Surrogate-model predictions for materials that may not exist:

* La5Y3CdGe6 (Pc): ML-r2SCAN meta-GGA resistivity ρ at 300 K 194 μΩ·cm
* monoclinic Ba2Pd2Sb(101) slab (C2/c): ML-r2SCAN meta-GGA WF 2.83 eV